Learned estimates of DFT results (not first-principles results):

Crystal, Method, Remark, Work of separation per unit area [J m-2]
cubic Nb₃Ge (111)/trigonal SiO₂ (011̄1), ML-r2SCAN+rVV10, this method failed a lab check, 2.37